Task: estimate the ML-r²SCAN result for Ba and Se on each other's sites in Ba2PtSe [R-3m] (charge: 0).
Answer: site-exchange energy for two neighboring atoms 7.0 eV

Q: What does ML-r²SCAN+rVV10 give for amorphous tantalum aluminum zirconium oxide (Ta<sub>0.9</sub>Al<sub>0.06</sub>Zr<sub>0.04</sub>O<sub>2.42</sub>) (remark: a learned potential made the glass)?
A: The dens. is 7.2 g/cm³.

Task: estimate the ML-r²SCAN result for Sr(NAt<sub>2</sub>)<sub>2</sub> [I4<sub>1</sub>/amd].
Answer: electron band mass 0.5 mₑ

Q: What does ML-r²SCAN give for Y<sub>3</sub>Ti<sub>4</sub>N<sub>8</sub> [Fmmm]?
A: The elastic shear modulus is 126 GPa.

Q: What does ML-r²SCAN give for Cu4Si3AgSn6B3 [P31m]?
A: The formation enthalpy is 0.1 eV atom⁻¹.

Q: What does ML-r²SCAN on a learned potential's paths give for oxygen vacancy diffusion in SrRuO<sub>3</sub> [R-3m] (path: the easiest)?
A: The migration barrier E<sub>m</sub> is 1.6 eV.

Q: What does ML-r²SCAN give for a (3 1 -2)-oriented Ca<sub>4</sub>MgTe<sub>5</sub> surface [C2/m]?
A: The ionization energy is 4.9 eV.

Q: What does ML-HSE give for I3 Os1 Y3 [P21/m, monoclinic]?
A: The predicted E<sub>g</sub> is 0.1 eV.

Q: What does ML-r²SCAN+rVV10 and HSE06 give for LaHfTaO<sub>6</sub> [C2/c]?
A: The low-frequency dielectric constant is 20.

Q: What does ML-r²SCAN with HSE06 band edges give for TaB2 on AlN(000-1) (remark: this method failed a lab check)?
A: The Schottky barrier to the conduction band is 2.5 eV.

Task: estimate the ML-r²SCAN result for a (1 3 0)-oriented SrIn<sub>4</sub>O<sub>7</sub> surface [Cmcm].
Answer: ionization energy 5.1 eV

Task: estimate the ML-HSE result for interstitial H in Ge2MoO6 [C2/m] (remark: further charges may be stable).
Answer: ε(+/0) − E<sub>v</sub> 1.7 eV